# Machine-learning estimates (not simulated directly)

[ML-r2SCAN meta-GGA] monoclinic TaNbO5 in C2: specific heat capacity at constant volume cV (T = 298 K) = 0.367 J/(g K)